Machine-learning estimates, not calculations

When the I41md NbAs(101)/P63mc BeO(11-20) interface is calculated with surrogate r²SCAN+rVV10 (remark: this method failed a lab check: work of separation), the work of separation is 0.5 J/m².
We ran surrogate r²SCAN+rVV10 on the Pm-3m YZn(110)/P4/mbm Hf3Si2(100) interface and found that its work of separation is 2.7 J/m².
We ran surrogate r²SCAN+rVV10 on the Fm-3m SrF2(111)/P-3m1 CaO2H2(0001) interface and found that its work of separation is 0.4 J/m².
When the P4/mcc TaTe4(110)/Fm-3m Cu(111) interface is calculated with surrogate r²SCAN+rVV10, the work of separation is 1.1 J/m².
When the LaPO4(010)–Ga(010) interface is calculated with surrogate r²SCAN+rVV10 (remark: this method failed a lab check: a work of adhesion's change between two substrates), the work of separation is 0.5 J/m².
We ran surrogate r²SCAN+rVV10 on the Cmcm YGe3(010)/I4/m Zr5Te4(110) interface and found that its work of separation is 1.5 J/m².
When the ThO2(111)–La(111) interface is calculated with surrogate r²SCAN+rVV10 (remark: this method failed a lab check: a work of adhesion's change between two substrates), the work of separation is 1.1 J/m².
We ran surrogate r²SCAN+rVV10 on the Cmcm Pd3Te2(021)/Cmcm CaTi2O4(001) interface and found that its work of separation is 1.6 J/m².
We ran surrogate r²SCAN+rVV10 on P-6m2 WN(10-10) on C2/m Ga4GeO8(001) (remark: this method failed a lab check: work of separation) and found that its work of separation is 1 J/m².
When the Fm-3m Ni(110)/I4/mmm Ba4Sb2O(001) interface is calculated with surrogate r²SCAN+rVV10 (remark: this method failed a lab check: work of separation), the work of separation is 1.8 J/m².
We ran surrogate r²SCAN+rVV10 on Fm-3m Pt(100) on I-4 ZnGa2Se4(001) (remark: this method failed a lab check: work of separation) and found that its work of separation is 2.5 J/m².
We ran surrogate r²SCAN+rVV10 on the Pm-3m Pd3Sn(100)/Pm-3m ZrRh3(100) interface and found that its work of separation is 4.9 J/m².
When the P63/mmc Os(10-11)/Pm-3m SrHg(111) interface is calculated with surrogate r²SCAN+rVV10, the work of separation is 2.8 J/m².
We ran surrogate r²SCAN+rVV10 on Fm-3m Al(100) on R-3m YOF(0001) (remark: this method failed a lab check: work of separation) and found that its work of separation is 0.3 J/m².
When the Fm-3m Ac(110)/R-3m CuAlO2(01-12) interface is calculated with surrogate r²SCAN+rVV10 (remark: this method failed a lab check: work of separation), the work of separation is 1 J/m².
When Pm-3m YbHg(110) on Fm-3m Cs2PtCl6(110) is calculated with surrogate r²SCAN+rVV10 (remark: this method failed a lab check: work of separation), the work of separation is 1.6 J/m².
We ran surrogate r²SCAN+rVV10 on the P-3m1 MgI2(0001)/Pmn21 Cu2MgSiS4(010) interface and found that its work of separation is 0.2 J/m².
When the Pnma CsPbBr3(010)/I4/mmm XeF2(101) interface is calculated with surrogate r²SCAN+rVV10, the work of separation is 0.2 J/m².
When the P-3m1 SiTe2(0001)/I-42d ZnCN2(110) interface is calculated with surrogate r²SCAN+rVV10 (remark: this method failed a lab check: work of separation), the work of separation is 0.3 J/m².
When the P4/mmm NbIr(110)/Pnma Ca2Ge(001) interface is calculated with surrogate r²SCAN+rVV10 (remark: this method failed a lab check: work of separation), the work of separation is 2.3 J/m².
When the P-3m1 TiTe2(0001)/Pm-3m LuPd(110) interface is calculated with surrogate r²SCAN+rVV10, the work of separation is 1.7 J/m².
When the C2/m TaSb2(20-1)/Pm-3n Nb3Au(100) interface is calculated with surrogate r²SCAN+rVV10, the work of separation is 2.7 J/m².
We ran surrogate r²SCAN+rVV10 on Pnma Ir3Si4(100) on Fm-3m Au(111) and found that its work of separation is 2.3 J/m².
When the Cmcm ScGe2(001)/R-3m Sr3V2O8(01-12) interface is calculated with surrogate r²SCAN+rVV10 (remark: this method failed a lab check: work of separation), the work of separation is 1.1 J/m².